Machine-learning estimates, not calculations

HfZrO4 in Pc, C_Hf-La_Zr complex, an ordered alloy by ML-HSE06 -> association energy for C_Hf(-4) + La_Zr(-1) → C_Hf–La_Zr(-5) 0.26 eV
zinc-blende GaAs in F-43m, Cd_Ga-W_Ga complex by ML-predicted HSE06 -> binding energy (positive if they attract) (Cd_Ga(-1) + W_Ga(+2) → Cd_Ga–W_Ga(+1)) 0.58 eV